README: all listed values are machine-learned estimates of what the stated method would give and should not be cited as calculations or measurements. Some random noise has been added.

In this work, the trap binding energy (last interstitial only, all species neutral, positive if trapped) for an interstitial O atom held at a monovacancy with four Si substituted in its first shell in germanium at the ML-HSE06 level is 2.6 eV.
Based on ML-HSE06, the pair dissociation energy (energy needed to split the neutral pair into isolated neutral defects) for substitutional O in the first coordination shell of Cd at a site normally held by Si in Si is estimated at about 2.21 eV.
When the Pt_i defect bound to the vacancy-centred S3V cluster in germanium is treated with ML-HSE06, the trap binding energy (last interstitial only, all species neutral, positive if trapped) is 1.6 eV.
Our ML-HSE06 estimate of the neutral binding energy (referenced to the two isolated neutral defects, positive if pairing is favoured) for silicon containing an interstitial F atom and the Mg_Si substitutional defect as nearest neighbours is 1.6 eV.
